Be1 Cd1 In4 Se8 [F-43m] by ML-r2SCAN+rVV10 → bulk modulus B 64 GPa